Values estimated by a neural network for materials that may not exist (not calculations):

formula & space group & system & theory & remark & result \\
\hline
Fe(110)/TaN(110) (rock salt structure) & - & - & ML-r2SCAN+rVV10 & this method failed a lab check & work of separation 4.23 J/m² \\
C$_{12}$H$_{12}$SnN$_{12}$ & P-1, triclinic & - & ML-r2SCAN+rVV10 & - & mean electron mass 7.7 m_e \\
amorphous Nb$_{0.55}$Y$_{0.37}$Sc$_{0.08}$O$_{1.621}$N$_{0.286}$ & - & - & ML-r2SCAN+rVV10 & a learned potential made the glass & formation energy -3.08 eV/atom \\
RbZn2VMoO8 & C2/c & (201) surface, from the bulk band edges & ML-HSE06 & - & ionization energy 7.79 eV \\
(130) Sm$_{3}$Rh$_{2}$Ge$_{3}$ surface & Cmcm, orthorhombic & - & ML-r²SCAN & - & adsorption energy of CO by r2SCAN -2.16 eV \\
(110) dipotassium triselenide surface & Fdd2, orthorhombic & - & ML-r2SCAN+rVV10 & - & surface energy 0.28 J/m2 \\
amorphous SiO$_{2}$/HfO$_{2}$ stack with an oxide layer whose cations are 50% niobium and 50% tellurium & - & - & ML-r²SCAN & a learned potential made the glass; this method failed a lab check; the HfO2 is largely crystalline & threshold shift -0.635 V \\
C$_{2}$H$_{10}$N$_{2}$OS$_{3}$W & P2$_{1}$/c, monoclinic & - & ML-r²SCAN & - & mean linear thermal expansion at 300 K 25.3 ppm/K \\